Estimates for ideal, clean interfaces

When Zr(0001) on YF3(010) (β-YF3 structure) is calculated with ML-r2SCAN+rVV10 (remark: this method failed a lab check: a work of adhesion's change between two substrates), the interfacial work of separation is 0.8 J/m².
We ran ML-r2SCAN+rVV10 on a film of Fm-3m HfO2 (111) on Pn-3m SiC2N4 (111) and found that its interfacial work of separation is 1.3 J/m².
When Pm-3n Cr3Si(100) on Fm-3m Rh(111) is calculated with ML-r2SCAN+rVV10, the interfacial work of separation is 5.4 J/m².
We ran ML-r2SCAN+rVV10 on a film of R-3m Sb (0001) on Pm-3m NbIr3 (110) and found that its interfacial work of separation is 3 J/m².
When Fm-3m NdSb(100) on Fm-3m NbN(100) is calculated with ML-r2SCAN+rVV10, the interfacial work of separation is 1.3 J/m².
We ran ML-r2SCAN+rVV10 on a film of P-3m1 BaMg2As2 (0001) on Fm-3m CaTe (100) and found that its interfacial work of separation is 0.5 J/m².
We ran ML-r2SCAN+rVV10 on a film of P-6m2 LiPd (0001) on I4/mmm MoSi2 (110) and found that its interfacial work of separation is 3.2 J/m².
We ran ML-r2SCAN+rVV10 on a film of Fm-3m HoAs (100) on Cmcm HfGe2 (010) and found that its interfacial work of separation is 1.5 J/m².